Values estimated by a neural network for possibly hypothetical materials (not simulated directly):

We ran ML-r2SCAN meta-GGA on CsH₂PO₄ (cesium dihydrogen phosphate) (P1̄) and found that its electronic contribution to the dielectric constant from r2SCAN is 2.31.

When ZnGa4Sb4Se (P21/c) is calculated with ML-r2SCAN meta-GGA, the electronic contribution to the dielectric constant from r2SCAN is 13.4.

We ran ML-r2SCAN meta-GGA on Bi₆WO₁₂ (R3̄) and found that its clamped-ion dielectric permittivity ε(∞) is 5.99.

When CaMoSbO6 (C2/c) is calculated with ML-r2SCAN+U and HSE06, the clamped-ion dielectric permittivity ε(∞) is 4.07.

When SrNdCuO₂(BO₃) (P4bm) is calculated with ML-r2SCAN and HSE06, the clamped-ion dielectric permittivity ε(∞) is 3.94.

We ran ML-r2SCAN+U and HSE06 on SrWF₆ (R3̄) and found that its clamped-ion dielectric permittivity ε(∞) is 2.08.

When Cs9Ca2Pb2F17 (I4/mmm) is calculated with ML-HSE06 hybrid DFT, the clamped-ion dielectric permittivity ε(∞) is 2.27.

We ran ML-r2SCAN meta-GGA on YCuSnTeSe₂ (Cmcm) and found that its electronic contribution to the dielectric constant from r2SCAN is 12.1.